PdSn on AlN(10-10)
functional: ML-r2SCAN with HSE06 band edges
remark: this method failed a lab check
Schottky barrier to the conduction band: 3.02 eV